Rough figures, taken from calculations and perturbed at random

One F atom in an interstitial position and one P atom in place of a host Si atom side by side in α-quartz SiO2 was studied in approximate HSE06 (remark: F_i(+1) can rearrange into a lower defect; F_i can rearrange into a lower defect), where its complex binding energy with E_F at the valence band's top equals -0.65 eV.
C substituting for S in the first coordination shell of the V_S defect in 2H-WS2 (P63/mmc) was studied in approximate HSE06, where its ε(0/-1) − E_V equals 1.01 eV.
Sn_Co + V_Co complex in fluorite-type CoSi2 was studied in approximate r2SCAN (remark: In r2SCAN the search met a form with two or more host atoms on other elements' sites, 1.5 eV under the path's top), where its energy barrier for diffusion (excluding formation) (in all three dimensions) equals 3.46 eV.
Interstitial Ge carrying total charge +4 in bixbyite In2O3 was studied in approximate r2SCAN (remark: r2SCAN's barrier changed by -0.67 eV from the smaller supercell to the larger, so it may not be converged in the cell's size), where its diffusion barrier (in all three dimensions) equals 1.61 eV.
Within approximate HSE06, F on O's site next to a vacancy of O in sinoite (Si2N2O) is found to have a binding energy (positive if they attract) (F_O(-1) + v_O(0) → F_O–v_O(-1)) of -0.31 eV.
Within approximate HSE06, N on O's site next to Si on Hf's site in hafnon (HfSiO4) is found to have a stabilization energy of the pair in N_O(-1) + Si_Hf(-1) → N_O–Si_Hf(-2) of 0.54 eV.
Within approximate HSE06, one N atom in place of a host O atom as a nearest neighbour of N occupying one O site in monoclinic ZrO2 is found to have a binding energy associated with N_O(+1) + N_O(+2) → N_O–N_O(+3) of 3.81 eV.
Interstitial He atoms in fcc Cu was studied in approximate r2SCAN, where its migration barrier (in all three dimensions) equals 0.14 eV.
Within approximate r2SCAN, S interstitial with charge 0 in rutile GeO2 is found to have a hopping barrier for long-range diffusion (along [0 0 1]) of 1.32 eV.
Within approximate r2SCAN, the +1 state of interstitially diffusing Cu in Hf0.5Zr0.5O2 in hafnia's polar orthorhombic form, with Hf and Zr in alternate (001) planes is found to have a hopping barrier for long-range diffusion (along [1 0 0]) of 1.11 eV.
Within approximate HSE06, the nearest-neighbour configuration of N at a site normally held by O and one Hf atom in place of a host Y atom in bixbyite Y2O3 is found to have a binding energy (positive if they attract) (Hf_Y(+1) + N_O(+2) → Hf_Y–N_O(+3)) of -0.9 eV.
A complex of N replacing an O atom and a vacancy on the O site in ferroelectric orthorhombic HfO2 was studied in approximate HSE06 (remark: a level of N_O–v_O may be missing), where its neutral binding energy equals 2.67 eV.